Estimated by a model fitted to DFT

Crystal & Case & Theory & Result \\
\hline
monoclinic HfO$_2$ & pair made of a Li-for-Hf substitution and vanadium in an interstitial position & ML-estimated HSE & binding energy (positive if they attract) (Li_Hf(-3) + vanadium_i(+3) → Li_Hf–vanadium_i(0)) 3.87 eV \\
β-Ga2O3 & V_O-C_i pair & surrogate HSE06 & complex binding energy with E_F at mid-gap -0.06 eV \\
α-Al2O3 & C substituting for Al paired with Sn on the Al site & surrogate HSE06 & binding energy (positive if they attract) (between neutral defects) 2.26 eV \\